Output of a DFT surrogate (not calculations).

[ML-DFT (r2SCAN)] SmLaSiO5 (space group P2_1/c), at 300 K: phonon thermal conductivity of the isotopically pure crystal = 2.69 W/m·K
[ML-r²SCAN+rVV10] Ba6TeSe2S3 (space group C2/m), at 300 K: phonon thermal conductivity of the isotopically pure crystal = 3.4 W/m·K